Task: estimate the ML-HSE06 result for trigonal Bi2 O16 Pb1 Te3 W1 (space group P-3, No. 147).
Answer: predicted least direct gap 3.38 eV

Task: estimate the ML-HSE06 result for monoclinic As1 H8 Mo1 O4 P1 (space group C2, No. 5).
Answer: predicted least direct gap 3.24 eV

Task: estimate the ML-r2SCAN+rVV10 result for triclinic Ba5 Be3 P10 Sr5 Zn2 (space group P-1, No. 2).
Answer: predicted least direct gap 1.09 eV

Q: What does ML-HSE06 give for BaPb2Se2Cl2O6 (space group P3m1)?
A: The predicted least direct gap is 4.65 eV.

Task: estimate the ML-r2SCAN+U result for monoclinic Ba1 F5 Ti1 (space group C2/c, No. 15).
Answer: predicted least direct gap 2.22 eV

Task: estimate the ML-r2SCAN result for trigonal Ac2 S2 Te1 (space group P-3m1, No. 164).
Answer: predicted least direct gap 2.89 eV

Task: estimate the ML-r2SCAN+rVV10 result for trigonal Ge12 K5 O27 Rb1 (space group P321, No. 150).
Answer: predicted least direct gap 3.78 eV

Task: estimate the ML-HSE06 result for Na3PuF7 (space group Cm).
Answer: predicted least direct gap 4.04 eV

Q: What does ML-r2SCAN+U give for trigonal Cs1 O8 V1 W2 (space group P-3m1, No. 164)?
A: The predicted least direct gap is 1.68 eV.

Task: estimate the ML-r2SCAN+rVV10 result for InF (space group Cmcm).
Answer: predicted least direct gap 1.42 eV

Q: What does ML-HSE06 give for monoclinic B1 K2 Li1 Se3 (space group C2, No. 5)?
A: The predicted least direct gap is 3.46 eV.

Q: What does ML-r2SCAN give for orthorhombic Fe1 Mn1 O4 Sc1 (space group Pnma, No. 62)?
A: The predicted least direct gap is 0.78 eV.